ML-r²SCAN predicts that Ti6Ir5Au2 (Pmmm, orthorhombic) has a compression modulus of 211 GPa.
ML-r2SCAN+U+rVV10 predicts that InAsO3(SO4) (P-3, trigonal) has a compression modulus of 49.1 GPa.
ML-r²SCAN predicts that SnHg2As2Se7 (R-3) has a compression modulus of 21.4 GPa.
ML-r²SCAN gives HfW3 (R-3m, rhombohedral) a compression modulus of 249 GPa.
ML-PBEsol gives HfGeSe (P4/nmm) a compression modulus of 123 GPa.
ML-r2SCAN+rVV10 gives FrRbAu (Pccn, orthorhombic) a compression modulus of 10.3 GPa.
ML-r²SCAN predicts that HfPtGa (P-6m2, hexagonal) has a compression modulus of 174 GPa.
ML-r2SCAN+U gives orthorhombic Ca3Mn2O7 (Cmc21, orthorhombic) a compression modulus of 164 GPa.
ML-r²SCAN gives Sm2O2(CN2) (P-3m1, trigonal) a compression modulus of 124 GPa.
ML-r2SCAN+U gives Al2Cu8Bi6Se5O15 (P-3, trigonal) a compression modulus of 56 GPa.
ML-r²SCAN predicts that In9Ga2Bi (P-3m1, trigonal) has a compression modulus of 41.3 GPa.
ML-r²SCAN gives Sc8MgC4 (C2/m, monoclinic) a compression modulus of 79 GPa.
ML-r²SCAN gives Bi2DyTaO7 (Imma, orthorhombic) a compression modulus of 160 GPa.
ML-r²SCAN predicts that Ti2PtZn (I4/mmm, tetragonal) has a compression modulus of 158 GPa.
ML-r2SCAN+rVV10 gives PdIn6Sn2 (Amm2, orthorhombic) a compression modulus of 57 GPa.
ML-r²SCAN gives FeRh2Sn3 (P4/mmm, tetragonal) a compression modulus of 135 GPa.